Estimated by a model fitted to DFT

When the 0 state of interstitial Cr in YF3 (orthorhombic) is calculated with surrogate r2SCAN, the rate-limiting migration barrier is 0.89 eV.
We ran estimated r2SCAN on the P_O-V_O pair in the -1 charge state in MgO (rock-salt) and found that its migration barrier is 4.95 eV.